Surrogate-model predictions

[estimated r2SCAN+rVV10] Mo2B (101) on top of ZrSi2 (001): work per unit area to separate the interface into two free surfaces = 4 J/m2